Task: estimate the ML-DFT (r2SCAN) result for Y₁₂Co₆Te (#204).
Answer: Debye temperature 257 K